Machine-learning estimates, not calculations

β-Ga2O3, nearest-neighbour configuration of an extra H atom between lattice sites and Mn on the Ga sublattice; ML-predicted HSE06; association energy for Mn_Ga(0) + H_i(+1) → Mn_Ga–H_i(+1) 0.13 eV